# Surrogate-model predictions for possibly hypothetical materials

Calculations on the lead/zinc oxide (10-10) interface with ML-r2SCAN yield an interface energy E_int of 0.81 J m-2.
Calculations on the copper diselenide/silicon(110) interface with ML-r2SCAN yield an interface energy E_int of 0.05 J m-2.
Calculations on the V3Ge/gallium nitride (10-10) interface with ML-r2SCAN yield an interface energy E_int of 1.52 J m-2.
With ML-r2SCAN, we obtain for Zr3Cu4Si2 on AlN(000-1) an interface energy E_int of 1.67 J m-2.
Calculations on the iron/3C-SiC(001) interface with ML-r2SCAN yield an interface energy E_int of 3.92 J m-2.
With ML-r2SCAN, we obtain for La5Si3 on c-BN(001) an interface energy E_int of 2.95 J m-2.
Calculations on Pd2B on 6H-SiC(0001) with ML-r2SCAN yield an interface energy E_int of 1.31 J m-2.
Calculations on V3Pd on ZnO(000-1) with ML-r2SCAN yield an interface energy E_int of -1.23 J m-2.
With ML-r2SCAN, we obtain for ErSi on H-terminated diamond(110) an interface energy E_int of 0.47 J m-2.
With ML-r2SCAN, we obtain for the V3Ir/AlGaSb2(001) interface an interface energy E_int of 1.17 J m-2.
Calculations on Er3Si5 on AlAs(001) with ML-r2SCAN yield an interface energy E_int of 0.15 J m-2.
With ML-r2SCAN, we obtain for the sodium/AlGaN2(10-10) interface an interface energy E_int of 1.34 J m-2.
With ML-r2SCAN, we obtain for NbAl3 on In2AsP(110) an interface energy E_int of 1.22 J m-2.
Calculations on the lanthanum dihydride/6H-SiC(000-1) interface with ML-r2SCAN yield an interface energy E_int of 1.57 J m-2.
Calculations on the dititanium nitride/silicon(111) interface with ML-r2SCAN yield an interface energy E_int of 1.08 J m-2.
Calculations on the NbGa3/Ga2AsP(001) interface with ML-r2SCAN yield an interface energy E_int of 1.07 J m-2.
Calculations on the ScAu/aluminum antimonide (001) interface with ML-r2SCAN yield an interface energy E_int of 0.32 J m-2.
With ML-r2SCAN, we obtain for TiAl3 on ZnTe(110) an interface energy E_int of 1.13 J m-2.
With ML-r2SCAN, we obtain for the magnesium/gallium arsenide (110) interface an interface energy E_int of -0.21 J m-2.
With ML-r2SCAN, we obtain for the Au2Ga/aluminum arsenide (110) interface an interface energy E_int of 0.53 J m-2.
With ML-r2SCAN, we obtain for RuGa on BAs(001) an interface energy E_int of 0.87 J m-2.
With ML-r2SCAN, we obtain for the YSn3/aluminum nitride (000-1) interface an interface energy E_int of 1.21 J m-2.
With ML-r2SCAN, we obtain for the yttrium monoselenide/CdZnTe2(110) interface an interface energy E_int of -0.30 J m-2.
Calculations on YRh on GaSb(001) with ML-r2SCAN yield an interface energy E_int of -0.19 J m-2.